Estimates for ideal, clean interfaces

ML-estimated r2SCAN+rVV10 predicts that P4/mmm MnPt(101) on P4/mbm Nb3Si2(111) has a W_sep of 3.61 J/m2.
ML-estimated r2SCAN+rVV10 predicts that Sr (0001) on InN (10-10) (remark: this method failed a lab check: work of separation) has a W_sep of 2.08 J/m2.
ML-estimated r2SCAN+rVV10 gives PaAs (100) on CaCd2P2 (10-11) (remark: this method failed a lab check: work of separation) a W_sep of 1.29 J/m2.
ML-estimated r2SCAN+rVV10 predicts that hexagonal YSi2 (11-20) on Rb2Se3 (110) (remark: this method failed a lab check: work of separation) has a W_sep of 0.59 J/m2.
ML-estimated r2SCAN+rVV10 predicts that P4/mmm FePd(101) on P4/nmm BaHBr(001) (remark: this method failed a lab check: work of separation) has a W_sep of 0.58 J/m2.
ML-estimated r2SCAN+rVV10 predicts that hexagonal NbN (10-12) on SrAg5 (0001) has a W_sep of 2.34 J/m2.
ML-estimated r2SCAN+rVV10 predicts that Sn (101) on Pd (100) has a W_sep of 3.5 J/m2.
ML-estimated r2SCAN+rVV10 gives Fm-3m Au(110) on F-43m CdS(111)A (remark: this method failed a lab check: work of separation) a W_sep of 1.25 J/m2.
ML-estimated r2SCAN+rVV10 gives TiC (100) on ZrSi2 (001) a W_sep of 2.53 J/m2.
ML-estimated r2SCAN+rVV10 gives La2SiO5 (100) on HfO2 (010) [Pbca] a W_sep of 1.79 J/m2.
ML-estimated r2SCAN+rVV10 predicts that R-3m Ti8C5(0001) on Pm-3m TmTl(111) has a W_sep of 2.93 J/m2.
ML-estimated r2SCAN+rVV10 predicts that P6/mmm YbSi2(11-20) on Pm-3m NbO(100) has a W_sep of 2.91 J/m2.
ML-estimated r2SCAN+rVV10 gives ZnRh2O4 (110) on ZnGa2O4 (110) a W_sep of 4.56 J/m2.
ML-estimated r2SCAN+rVV10 predicts that Cu3NbS4 (100) on SrWO4 (001) has a W_sep of 0.74 J/m2.
ML-estimated r2SCAN+rVV10 gives Nb (100) on V3Sn (100) a W_sep of 4.13 J/m2.
ML-estimated r2SCAN+rVV10 predicts that Mg3NF3 (100) on tetragonal BaTiO3 (100) has a W_sep of 2.9 J/m2.
ML-estimated r2SCAN+rVV10 gives C2/m Ti8Se3(20-1) on Pnnm OsSb2(010) (remark: this method failed a lab check: work of separation) a W_sep of 3.49 J/m2.
ML-estimated r2SCAN+rVV10 gives RbDyS2 (10-14) on AgInSe2 (110) a W_sep of 0.58 J/m2.
ML-estimated r2SCAN+rVV10 gives Sr2Nb2O7 (010) on K2PtCl6 (110) a W_sep of 0.29 J/m2.
ML-estimated r2SCAN+rVV10 predicts that NbSb2 (10-1) on Hf3Te2 (001) has a W_sep of 0.4 J/m2.
ML-estimated r2SCAN+rVV10 gives α-W (110) on BeTe (100) (remark: this method failed a lab check: work of separation) a W_sep of 2.16 J/m2.
ML-estimated r2SCAN+rVV10 gives HoRh (110) on PbI2 (0001) [4H polytype] (remark: this method failed a lab check: work of separation) a W_sep of 0.96 J/m2.
ML-estimated r2SCAN+rVV10 predicts that ThRh3 (110) on Re (0001) has a W_sep of 4.65 J/m2.
ML-estimated r2SCAN+rVV10 gives MoP (0001) on CuAu (110) a W_sep of 3.76 J/m2.